A machine-learned model estimated all of the following values to approximate the stated functional; they are not calculations or measurements. Some random noise has been added.

According to ML-estimated r2SCAN, the segregation energy for interstitial H at the interface of ZrH on Si(110) (remark: an idealized interface) equals -1.2 eV.
We consider a defect pair in rutile TiO2 with an extra Au atom between lattice sites next to an extra Au atom between lattice sites (remark: all defects neutral), for which the ML-estimated HSE06 binding energy is 0.18 eV.
ML-estimated r2SCAN puts the relaxed work of separation for the Ta(110)/Al2O3(11-20) (corundum structure) boundary decorated with C at an areal density of 7.0 nm^-2 (remark: not checked against measurements) at 1.2 J/m2.
If you need the segregation energy (dopant energy at the best interface site minus that inside the semiconductor) for the Mg-on-Ge substitution at the Ge(001) face beneath a layer of amorphous Ho0.7Si0.3O1.41N0.16 (remark: an idealized interface; a learned potential made the glass), ML-estimated r2SCAN gives -1.73 eV.
In ML-estimated HSE06, the binding energy (separated minus paired, all defects neutral) associated with Zn occupying one Te site in the first coordination shell of one Cr atom adsorbed on the sheet in monolayer MoTe2 is 0.3 eV.
Here the segregation energy per atom (most stable interface position minus a position inside the semiconductor) for the Sn-on-Si substitution at the interface that Si(001) forms with amorphous B0.9Hf0.1O1.55 (remark: an idealized interface; a learned potential made the glass) is given by ML-estimated r2SCAN as -0.48 eV.
The table lists the ML-estimated HSE06 trapping energy (energy released when the neutral cluster binds one more neutral interstitial) for the Zn interstitial held at the Ga2V complex in germanium as 4.0 eV.
At the ML-estimated r2SCAN level, the relaxed separation energy per unit area for the Rh(111)-on-CoSi(001) (FeSi structure) interface carrying 6.3 atoms/nm² of P (remark: not checked against measurements) is about 1.7 J/m².
Our ML-estimated r2SCAN estimate of the dopant segregation energy (best interface site relative to the semiconductor interior, negative if the interface is preferred) for one C atom in place of a host Ge atom at the boundary between Ge(001) and a film of W (remark: an idealized interface) is about -2.09 eV.
ML-estimated HSE06 puts the neutral-pair binding energy (positive when the pair is more stable than its separate neutral parts) for an interstitial Cl atom paired with an extra Fe atom between lattice sites at nearest-neighbour distance in germanium at 0.4 eV.
Next is interstitial Al at the interface of La (fcc) on SiGe(001) (remark: an idealized interface), where ML-estimated r2SCAN puts the energy of segregation (dopant at the optimal interface site minus dopant in the semiconductor) at -2.7 eV.
Within ML-estimated r2SCAN, the bulk-to-interface transfer energy (dopant energy at the best interface site minus that in the semiconductor) for interstitial B at the Ge(001) face beneath a layer of Yb3Si5 (AlB2 type with ordered vacancies) (remark: an idealized interface) comes to -1.7 eV.
What does ML-estimated HSE06 give for the pair binding energy of a single Cd atom replacing Si and an extra vanadium atom between lattice sites on neighbouring sites in silicon (remark: all defects neutral)? 2.0 eV.
For an extra Cu atom between lattice sites at the interface between Ni2Si and Ge(001) (remark: an idealized interface), we find the ML-estimated r2SCAN energy of segregation (dopant at the optimal interface site minus dopant in the semiconductor) to be -2.06 eV.
Using ML-estimated r2SCAN, we find that the dopant segregation energy (best interface site relative to the semiconductor interior, negative if the interface is preferred) for interstitial B at the SiGe(110) face beneath a layer of YSi (CrB type) (remark: an idealized interface) is -1.23 eV.
